# Approximate values from a learned model for possibly hypothetical materials

When the interface between AuMo and a-Al2O3 is calculated with ML-DFT-r2SCAN (remark: a learned potential made the glass), the unrelaxed work of separation is 0.9 J/m².
When the interface between largely disordered PbW and a-ZrO2, with 2 O/nm² at the interface is calculated with ML-DFT-r2SCAN (remark: a learned potential made the glass), the unrelaxed work of separation is 1.6 J/m².
We ran ML-DFT-r2SCAN on La3W on amorphous ZrO2 (remark: a learned potential made the glass) and found that its unrelaxed work of separation is 3.6 J/m².
We ran ML-DFT-r2SCAN on crystalline Ru3Ag on amorphous HfO2 (remark: a learned potential made the glass) and found that its unrelaxed work of separation is 1.3 J/m².